At the ML-DFT (r2SCAN) level, CaMoO4 (Pmn21, no. 31) shows an estimated E_g^SOC of 4.09 eV.